Estimates for ideal, clean interfaces

Formula; Method; Remark; Work of separation [J/m²]
cubic LaZn (100)/orthorhombic ZrPtGe (100) junction; surrogate r2SCAN+rVV10; -; 3.15
hexagonal Be (0001)/rock-salt NiO (100) junction; surrogate r2SCAN+rVV10; this method failed a lab check: work of separation; 1.3
hexagonal NiSb (10-10)/orthorhombic Sb2S3 (101) junction; surrogate r2SCAN+rVV10; this method failed a lab check: work of separation; 0.59
Fm-3m CdO(100) on F-43m BeS(100); surrogate r2SCAN+rVV10; -; 1.96
Pnma PdSi(101) on F-43m BeS(100); surrogate r2SCAN+rVV10; this method failed a lab check: work of separation; 1.02
δ-NbN (100)/cubic TiW (100) [bcc (100)] junction; surrogate r2SCAN+rVV10; -; 5.45
cubic CoGa (110)/orthorhombic Bi2TeO5 (100) junction; surrogate r2SCAN+rVV10; this method failed a lab check: work of separation; 0.67
bcc Na (110)/orthorhombic Cs2S3 (110) junction; surrogate r2SCAN+rVV10; this method failed a lab check: work of separation; 0.51
Fm-3m Co2MnGe(100) on P6/mmm YSi2(10-10); surrogate r2SCAN+rVV10; -; 4.78
orthorhombic Ru2Si (001)/orthorhombic Ta3N5 (001) junction; surrogate r2SCAN+rVV10; this method failed a lab check: work of separation; 2.41
cubic FeSi (110)/antiperovskite K3AuO (110) junction; surrogate r2SCAN+rVV10; -; 1.31
Fm-3m Na2Te(110) on I-42d AgInTe2(110); surrogate r2SCAN+rVV10; -; 0.44
cubic CoAl (110)/cubic RuSi (110) junction; surrogate r2SCAN+rVV10; this method failed a lab check: work of separation; 4.19
tetragonal Ba2HfS4 (001)/scheelite-type SrZnF4 (001) junction; surrogate r2SCAN+rVV10; -; 0.63
tetragonal Ta5Si3 (110)/cubic CoSi (110) junction; surrogate r2SCAN+rVV10; -; 3.96
orthorhombic Pd3S (001)/cubic Rb2PbCl6 (111) junction; surrogate r2SCAN+rVV10; this method failed a lab check: work of separation; 1.4
Pm-3m ScRh3(100) on Im-3m K(100); surrogate r2SCAN+rVV10; -; 1.47
cubic TiIr3 (111)/orthorhombic KO (111) junction; surrogate r2SCAN+rVV10; this method failed a lab check: work of separation; 0.65
cubic LaRu2 (110)/orthorhombic SrRuO3 (100) junction; surrogate r2SCAN+rVV10; -; 3.61
cubic CoCr2O4 (100)/cubic GaSb (100) junction; surrogate r2SCAN+rVV10; -; 1.67
orthorhombic ScSi (111)/rhombohedral Ga2O3 (01-12) junction; surrogate r2SCAN+rVV10; this method failed a lab check: work of separation; 1.74
cubic Co2MnSi (110)/β-ZrMo2O8 (001) junction; surrogate r2SCAN+rVV10; this method failed a lab check: work of separation; 1.25
P63/mmc Ti(10-11) on Pna21 ZnSiN2(010); surrogate r2SCAN+rVV10; this method failed a lab check: work of separation; 3.51
tetragonal Hf2Si (001)/tetragonal V5Si3 (100) junction; surrogate r2SCAN+rVV10; -; 4.64